# ML estimates (not first-principles results)

ML-r2SCAN+rVV10 predicts that CaGeS2(001) in P4/mmm has a surface energy of 0.5 J/m². ML-r2SCAN on a learned potential's paths predicts that O vacancy (V_O) diffusion in La3LuO6 in Ia-3 (ion charge: -2, path: the easiest) has a migration barrier of 0.8 eV. ML-r2SCAN+rVV10 predicts that Bi(0001) on CaMoO4(112) (scheelite structure) (remark: this method failed a lab check) has a work of separation of 0.3 J/m². ML-PBEsol with spin–orbit coupling gives Sr2Mn4GaFe8 in P63/mmc a resistivity at 300 K of 81 μΩ cm. ML-hybrid DFT (HSE06) gives Co3Si3AgIr in P63mc an estimated band gap of 0.0 eV. ML-r2SCAN with HSE06 band edges predicts that the CdTe(110)/ZrSi interface (remark: this method failed a lab check) has an electron barrier of 0.1 eV. ML-DFT (r2SCAN) gives CaPbPuTi in Fmm2 a bulk modulus of 50 GPa. ML-DFT (r2SCAN) predicts that GdIrCu in Imma has an energy of formation of -0.6 eV per atom. ML-DFT (r2SCAN) predicts that the (101) surface of Y4ZrMnSb2 in I4/mcm has an adsorption energy of O by r2SCAN of -3.5 eV. ML-HSE06 with spin–orbit coupling predicts that the AlGaAs (Al content 12.5%)/ZnCdSe (Zn content 18.75%) heterojunction grown on InP(001) (remark: this method failed a lab check) has an electron barrier from the first layer into the second of -0.3 eV. ML-DFT (r2SCAN) gives Al4Co(110) in I4/m a work function of 4.2 eV. ML-r2SCAN+rVV10 predicts that C16H13FO2Se in Pnma has a mean electron mass of 6 electron masses.